Estimated by a model fitted to DFT

Compound & Functional & Remark & Work of separation W$_{sep}$ [J/m2] \\
\hline
SnS$_2$(0001)/GeSe(100) & surrogate r2SCAN+rVV10 & - & 0.3 \\
NbSi$_2$(10$\bar{1}$0)/ThNi$_2$(10$\bar{1}$1) & surrogate r2SCAN+rVV10 & - & 3.6 \\
AlB2-type YSi$_2$(11$\bar{2}$0)/Tc(10$\bar{1}$0) & surrogate r2SCAN+rVV10 & - & 3.5 \\
Fe$_3$O$_4$(100)/NbRh$_3$(100) & surrogate r2SCAN+rVV10 & - & 3 \\
Hf$_3$Ge$_2$(110)/K$_3$P(10$\bar{1}$0) & surrogate r2SCAN+rVV10 & this method failed a lab check: work of separation & 1.5 \\
Mo(110) deposited on PbO(001) & surrogate r2SCAN+rVV10 & this method failed a lab check: a work of adhesion's change between two substrates & 1 \\
TiSi$_2$(021) (Cmcm)/Gd$_2$BiO$_2$(103) & surrogate r2SCAN+rVV10 & - & 1.4 \\
CrB(010)/Nb$_3$Pt(110) & surrogate r2SCAN+rVV10 & - & 5.4 \\